ML estimates for known or invented materials:

Task: estimate the ML-r2SCAN+rVV10 result for Hf8Bi4P3Se2 (#187).
Answer: bulk modulus 99 GPa

Q: What does ML-r2SCAN with HSE06 band edges give for Nb5Sb4 on a GaN (10-10) substrate (remark: this method failed a lab check)?
A: The electron barrier is 0.9 eV.

Task: estimate the ML-r2SCAN with HSE06 band edges result for PtGa2 on a Si (100) substrate (remark: this method failed a lab check).
Answer: electron barrier 0.7 eV

Q: What does ML-DFT (r2SCAN) give for Au alloyed with Cu (T = 450 K)?
A: The free energy of segregation to grain boundaries is -0.1 eV.

Q: What does ML-r2SCAN+rVV10 give for Li2BeGeSe4 (#33)?
A: The shear modulus is 21 GPa.

Task: estimate the ML-DFT (r2SCAN) result for Zr5Ge3 on InAs(110).
Answer: interface energy 0.1 J/m²

Q: What does ML-DFT (r2SCAN) give for Ti2PtBN (#166)?
A: The shear modulus is 123 GPa.

Task: estimate the ML-DFT (r2SCAN) result for NaLiCO3 (P1).
Answer: mean electron effective mass 0.7 m_e